Surrogate-model predictions

ML-DFT-HSE06 predicts that the Cu_i–F_i center in 4H-SiC has a binding energy (positive if they attract) (Cu_i(+1) + F_i(+1) → Cu_i–F_i(+2)) of 0.08 eV.
estimated DFT-HSE06 predicts that the P_O–Zr_In center in bixbyite In2O3 (space group Ia-3) has a binding energy (positive if they attract) (P_O(+5) + Zr_In(+1) → P_O–Zr_In(+6)) of -1.54 eV.
surrogate DFT-HSE06 gives the Ti_Ga–Li_i center in monoclinic Ga2O3 a binding energy (positive if they attract) (Fermi level at the conduction band's bottom) of 0.03 eV.
ML-DFT-HSE06 predicts that Mn on Al's site next to interstitial N in wurtzite AlN (space group P63mc) has a binding energy (positive if they attract) (Fermi level at the conduction band's bottom) of -0.81 eV.